# Approximate values from a learned model for materials that may not exist (not first-principles results)

ML-r2SCAN, with HSE06's ε∞ predicts that K4In2O5 (P21/c) has a static dielectric constant κ of 9.0.
ML-HSE06 with spin–orbit coupling gives the junction between In<sub>0.9375</sub>Al<sub>0.0625</sub>As<sub>0.9375</sub>Sb<sub>0.0625</sub> and In<sub>x</sub>Ga<sub>1−x</sub>Sb (x = 0.1875), pseudomorphic on Al<sub>0.125</sub>Ga<sub>0.875</sub>Sb(110) (remark: this method failed a lab check) a valence band offset E<sub>v</sub>(In<sub>0.9375</sub>Al<sub>0.0625</sub>As<sub>0.9375</sub>Sb<sub>0.0625</sub>) − E<sub>v</sub>(In<sub>0.1875</sub>Ga<sub>0.8125</sub>Sb) of -0.64 eV.
ML-r2SCAN+rVV10 with HSE06 band edges predicts that C2/m TiO(001) on I4/mcm Ba3SiO5(110) (remark: this method failed a lab check) has a barrier height Φ<sub>Bn</sub> of 1.24 eV.
ML-r2SCAN meta-GGA predicts that the (0001) face of trigonal Au<sub>4</sub>Cu<sub>3</sub>Ge<sub>3</sub>P<sub>5</sub>Sr<sub>5</sub> (P-3m1, No. 164) has a γ<sub>surf</sub> of 0.63 J/m².
ML-r2SCAN meta-GGA predicts that monoclinic O<sub>7</sub>V<sub>2</sub>Zn<sub>2</sub> (C2/m, No. 12) has an estimated band-gap energy of 2.37 eV.
ML-r2SCAN meta-GGA gives Pb2Te3 (C2/c) an electronic dielectric constant of 19.7.
ML-r2SCAN+rVV10 gives the (3 1 0) face of cubic InN<sub>3</sub>Sc<sub>7</sub> (Pm-3m, No. 221) a γ<sub>surf</sub> of 1.83 J/m².
ML-r2SCAN meta-GGA predicts that monoclinic H<sub>12</sub>C<sub>24</sub>SeS<sub>7</sub>O<sub>8</sub> (P2<sub>1</sub>/c, No. 14) (at 300 K) has an isotope-pure lattice thermal conductivity (LTC) of 1.57 W/m·K.